Machine-learning estimates, not calculations

formula; system; theory; remark; result
monoclinic HfO2; complex of a Ni_Hf substitution and a F_i interstitial; surrogate HSE06; shallow levels aren't counted; transition level above valence band (-1/-3) 2.12 eV
monoclinic Ga2O3; nearest-neighbor pair of a hydrogen atom at an interstitial site and titanium on the gallium site; ML-predicted HSE06; shallow levels aren't counted; (+2/+1) level measured from the valence band maximum 3.12 eV